Properties predicted by machine learning (not calculations):

Calculations on amorphous Si₂₉.₅Al₁₂.₆O₁₇.₉N₄₀ with ML-r2SCAN+rVV10 (remark: a learned potential made the glass) yield a material density of 2.97 g/cc.
With ML-r2SCAN+rVV10, we obtain for amorphous (Ge₀.₅₁Si₀.₄₉)O₂ (remark: a learned potential made the glass) a material density of 2.95 g/cc.
With ML-r2SCAN, we obtain for niobium-magnesium glass (77 at.% Nb and 23 at.% Mg) (remark: a learned potential made the glass) a material density of 6.71 g/cc.
Calculations on amorphous Hf-Ti-Nb-O (cation ratio Hf:Ti:Nb = 55:38:7) with ML-r2SCAN+rVV10 (remark: a learned potential made the glass) yield a material density of 7.14 g/cc.
With ML-r2SCAN+rVV10, we obtain for amorphous hafnium-silicon-selenium (25 at.% Hf, 28 at.% Si and 47 at.% Se) (remark: a learned potential made the glass) a material density of 6.35 g/cc.
Calculations on amorphous germanium-antimony-tellurium-selenium (18 at.% Ge, 9 at.% Sb, 60 at.% Te and 13 at.% Se) with ML-r2SCAN+rVV10 (remark: a learned potential made the glass) yield a material density of 5.37 g/cc.
Calculations on amorphous Si-B-Al-Zn-O (cation ratio Si:B:Al:Zn = 43:23:19:15) with ML-r2SCAN+rVV10 (remark: a learned potential made the glass) yield a material density of 2.62 g/cc.
Calculations on amorphous Si₂₀.₆Al₈.₂Zr₆.₆Ba₃.₅O₄₂.₈N₁₈.₃ with ML-r2SCAN+rVV10 (remark: a learned potential made the glass) yield a material density of 3.58 g/cc.